Crystal & Symmetry & System & Functional & Remark & Result \\
\hline
BiYO$_{3}$/La$_{x}$Y$_{1-x}$LuO$_{3}$ (x = 0.5) interface, pseudomorphic on LaInO$_{3}$(001) & - & - & an ML model of a dielectric-dependent hybrid+SOC & this method failed a lab check & electron barrier from the first layer into the second 2.35 eV \\
monoclinic K$_{2}$B$_{2}$S$_{7}$ & C2/c, #15 & - & ML-r2SCAN+rVV10 & without LO-TO splitting & top optical phonon 780 cm⁻¹ \\
amorphous Sb30Te36Se34 & - & - & ML-r2SCAN+rVV10 & a learned potential made the glass & formation energy -0.06 eV/atom \\
(111) tetragonal rhodium zinc bismuth germanide Rh$_{4}$Zn$_{2}$BiGe surface & P4/mmm, #123 & - & ML-r2SCAN+rVV10 & - & work function 4.47 eV \\
(10$\bar{1}$3) trigonal scandium hafnium nitride Sc$_{2}$HfN$_{2}$ surface & P$\bar{3}$m1, #164 & - & ML-r2SCAN+rVV10 & - & work function 2.97 eV \\
hexagonal CaLaIn$_{2}$Sn$_{2}$ intermetallic & P6$_{3}$/mmc, #194 & - & ML-r2SCAN & - & plasma frequency 3.15 eV \\
bcc Cr & - & Al at infinite dilution & ML-r2SCAN & - & heat of solution from its element -0.40 eV \\
AlGaN$_{2}$(000$\bar{1}$) covered by hafnium nitride & - & - & ML-r2SCAN with HSE06 band edges & this method failed a lab check & electron barrier 1.91 eV \\
orthorhombic barium cobalt oxide Ba$_{4}$Co$_{3}$O$_{10}$ & Pbca, #61 & - & ML-r2SCAN & - & shear modulus 46.2 GPa \\
triclinic barium indium oxide Ba$_{3}$In$_{4}$O$_{9}$ & P$\bar{1}$, #2 & - & ML-r2SCAN & - & static permittivity 19.1 \\
SrCa2TeO6 & P21/c & - & ML-HSE06 & - & estimated band gap 5.26 eV \\
monoclinic Cs$_{3}$KSc$_{4}$Si$_{4}$S$_{16}$ & P2$_{1}$, #4 & - & ML-r2SCAN & - & mean electron mass 3.6 electron masses \\
a-LaHfYSrON (15.1 at.% La, 14.6 at.% Hf, 10.8 at.% Y, 2.6 at.% Sr, 29.6 at.% O and 27.3 at.% N) & - & - & ML-r2SCAN+rVV10 & a learned potential made the glass & density 6.88 g/cm³ \\
Ru2P on diamond(111) & - & - & ML-r2SCAN with HSE06 band edges & this method failed a lab check & electron barrier 4.38 eV \\
orthorhombic palladium monosilicide (101)/trigonal Zr$_{5}$Te$_{6}$(11$\bar{2}$0) interface, lattice match 2 & - & - & ML-r2SCAN+rVV10 & this method failed a lab check & work of separation 1.91 J/m² \\
hexagonal HfTi$_{6}$V$_{2}$InB$_{5}$ & P$\bar{6}$m2, #187 & - & ML-r2SCAN & - & plasma frequency 2.73 eV \\
orthorhombic Sr$_{2}$Pt$_{5}$Ga$_{4}$ intermetallic & Fmmm, #69 & (010) surface & ML-RPBE & - & adsorption energy of O by RPBE -0.59 eV \\
hexagonal calcium technetium oxide CaTcO$_{3}$ & P$\bar{6}$2m, #189 & - & ML-HSE06 & - & estimated band gap 2.71 eV \\
Sr2MgCaAs2Se & R3m & - & ML-r2SCAN & - & shear modulus 32.8 GPa \\
rhombohedral PdCu$_{6}$ intermetallic & R$\bar{3}$m, #166 & (10$\bar{1}$4) surface & an ML model of the study of adsorption in HSE06 (starting from r2SCAN+rVV10's structures) & - & adsorption energy of CO by HSE06 -1.23 eV \\
InAs$_{0.5625}$P$_{0.3125}$Sb$_{0.125}$/In$_{x}$Ga$_{1-x}$As (x = 0.9375) interface, pseudomorphic on GaSb(110) & - & - & ML-HSE06+SOC & this method failed a lab check & hole barrier from the first layer into the second 0.03 eV \\
cubic zirconium cadmium nitride Zr$_{3}$CdN & Pm$\bar{3}$m, #221 & - & ML-HSE06 & - & estimated band gap 0.00 eV \\
(120) tetragonal yttrium cobalt selenide Y$_{5}$CoSe$_{4}$ surface & I4/m, #87 & - & ML-r2SCAN & - & work function 2.93 eV \\
triclinic V$_{4}$Au$_{3}$In$_{2}$ intermetallic & P$\bar{1}$, #2 & - & ML-r2SCAN & - & bulk modulus 112 GPa \\
CrGa2Sb2 & Immm & (001) surface & ML-r2SCAN & - & work function 4.53 eV \\
tetragonal magnesium selenide MgSe & P4$_{2}$/mnm, #136 & v$_\text{Se}^{0}$ defect, Se-rich conditions & ML-r2SCAN+rVV10 & - & defect formation energy 4.38 eV \\
orthorhombic barium ytterbium zinc antimonide BaYbZnSb$_{2}$ & Cmc2$_{1}$, #36 & - & ML-r2SCAN+rVV10 & - & plasma frequency 0.65 eV \\
amorphous tin gallium zinc oxide (Ga/(Sn+Ga+Zn) = 0.36, Zn/(Sn+Ga+Zn) = 0.15) & - & - & ML-r2SCAN & a learned potential made the glass & static dielectric constant 13.7 \\
H in the Cu matrix (T = 500 K) & - & - & ML-r2SCAN & - & free energy of segregation to grain boundaries -0.22 eV \\
CsSrNbSe4 & P21/m & - & ML-r2SCAN+rVV10 & - & hole mass 1.18 m_e \\
LaCuSe2 & P3m1 & - & ML-r2SCAN+rVV10 & - & mean electron mass 0.87 electron masses \\
Mo(110) on ZrO2(110) (polar orthorhombic hafnia structure) & - & - & ML-r2SCAN+rVV10 with HSE06 band edges & - & electron barrier 1.60 eV \\